Machine-learning estimates, not calculations

| Crystal | Method | Remark | W_sep [J m-2] |
|---|---|---|---|
| Y3Ge4(001) [Cmcm] on top of BaSnO3(100) [Pm-3m] | surrogate r2SCAN+rVV10 | this method failed a lab check: work of separation | 2.32 |
| Pt2Ge3(100) [Pnma] on top of BeO(10-10) [P63mc] | surrogate r2SCAN+rVV10 | this method failed a lab check: work of separation | 0.76 |
| Co(100) [Fm-3m] on top of HfB2(0001) [P6/mmm] | surrogate r2SCAN+rVV10 | - | 5.2 |
| NbP(101) [I41md] on top of MgPd(110) [Pm-3m] | surrogate r2SCAN+rVV10 | - | 2.47 |
| Bi4Se3(0001) [R-3m] on top of AlP(111)B [F-43m] | surrogate r2SCAN+rVV10 | this method failed a lab check: work of separation | 0.93 |
| Mn2Au(001) [I4/mmm] on top of CdO(100) [Fm-3m] | surrogate r2SCAN+rVV10 | this method failed a lab check: work of separation | 2.7 |
| KHoS2(10-14) [R-3m] on top of Bi2Te3(0001) [R-3m] | surrogate r2SCAN+rVV10 | - | 0.31 |
| Th(110) [Fm-3m] on top of V2GaC(10-10) [P63/mmc] | surrogate r2SCAN+rVV10 | - | 2.54 |
| CoSi2(111) [Fm-3m] on top of SrSe(100) [Fm-3m] | surrogate r2SCAN+rVV10 | this method failed a lab check: work of separation | 0.68 |
| Co2FeAl(111) [Fm-3m] on top of RbHoS2(11-20) [R-3m] | surrogate r2SCAN+rVV10 | this method failed a lab check: work of separation | 1.48 |
| ErMg(100) [Pm-3m] on top of RbAlF4(100) [P4/mbm] | surrogate r2SCAN+rVV10 | this method failed a lab check: work of separation | 1.01 |
| Mg4Ta2O9(0001) [P-3c1] on top of YAlO3(110) [Pnma] | surrogate r2SCAN+rVV10 | - | 2.03 |
| Pd3Te2(110) [Cmcm] on top of Y2Si2O7(110) [C2/m] | surrogate r2SCAN+rVV10 | this method failed a lab check: work of separation | 0.6 |
| Li(100) [Im-3m] on top of SrMoO4(001) [I41/a] | surrogate r2SCAN+rVV10 | this method failed a lab check: work of separation | 0.93 |
| Im-3m Ta(110) on Pnma BaI2(001) | surrogate r2SCAN+rVV10 | this method failed a lab check: work of separation | 0.75 |
| Cmc21 Rb2Se3(110) on I41/a SrWO4(101) | surrogate r2SCAN+rVV10 | - | 0.5 |
| Ni3Ge(111) [Pm-3m] on top of SnNb2O6(100) [C2/c] | surrogate r2SCAN+rVV10 | this method failed a lab check: work of separation | 0.87 |
| TaS3(10-2) [P21/m] on top of FeNi3(110) [Pm-3m] | surrogate r2SCAN+rVV10 | - | 2.33 |
| SrZn2P2(10-11) [P-3m1] on top of Ge(110) [Fd-3m] | surrogate r2SCAN+rVV10 | - | 0.75 |
| Pd2B(101) [Pnnm] on top of Ba2MgWO6(111) [Fm-3m] | surrogate r2SCAN+rVV10 | this method failed a lab check: work of separation | 1.27 |
| Mg(0001) [P63/mmc] on top of Zr2Ni(110) [I4/mcm] | surrogate r2SCAN+rVV10 | - | 2.31 |
| Pd2Si(0001) (Fe2P type)/Mo(110) interface | surrogate r2SCAN+rVV10 | this method has passed no lab check, and failed one on pairs that react | 3.87 |
| Zr5Al3C(10-10) [P63/mcm] on top of PtSi(101) [Pnma] | surrogate r2SCAN+rVV10 | - | 3.48 |
| BaNb4O6(001) [P4/mmm] on top of TiSe2(0001) [P-3m1] | surrogate r2SCAN+rVV10 | - | 1.03 |
| Sn(110) [I41/amd] on top of CuInSe2(110) [I-42d] | surrogate r2SCAN+rVV10 | this method failed a lab check: work of separation | 0.67 |
| ZnGa2O4(110) [Fd-3m] on top of MgRh2O4(110) [Fd-3m] | surrogate r2SCAN+rVV10 | - | 2.97 |
| ScPdSb(110) [F-43m] on top of MgB4(101) [Pnma] | surrogate r2SCAN+rVV10 | - | 1.95 |
| Cu(100) [Fm-3m] on top of Ni2In3(0001) [P-3m1] | surrogate r2SCAN+rVV10 | - | 2.32 |
| Ir2Si(001) [Pnma] on top of Cd(0001) [P63/mmc] | surrogate r2SCAN+rVV10 | - | 2.27 |
| P-3m1 SiTe2(01-11) on Fdd2 Ba3P4(010) | surrogate r2SCAN+rVV10 | this method failed a lab check: work of separation | 0.75 |
| LuS(100) [Fm-3m] on top of LiPb(10-11) [R-3m] | surrogate r2SCAN+rVV10 | - | 0.99 |
| VN(100) [Fm-3m] on top of MnGa(001) [P4/mmm] | surrogate r2SCAN+rVV10 | - | 2.95 |